{"formula": "K2ZrN2", "sg": "Ibam, No. 72", "case": "neutral V_N, nitrogen-rich environment", "xc": "ML-r2SCAN meta-GGA", "ΔEf [eV]": 3.43}
{"formula": "melt-quenched amorphous Zn0.54Sn0.37Ga0.09O1.42", "xc": "ML-r2SCAN+rVV10", "remark": "a learned potential made the glass", "formation energy per atom [eV atom⁻¹]": -1.69}
{"formula": "Fddd Sc2Se3 (001) with a P-6m2 MoP (10-10) overlayer", "xc": "ML-r2SCAN+rVV10", "remark": "this method failed a lab check", "work of separation per unit area [J/m2]": 0.61}
{"formula": "BaCa3Ge2", "sg": "Pmc21, No. 26", "case": "Rh_Ge, under the most favorable growth conditions for the defect", "xc": "ML-r2SCAN with HSE06 band edges", "remark": "further charges may be stable", "formation energy for EF in the middle of the band gap [eV]": 1.04}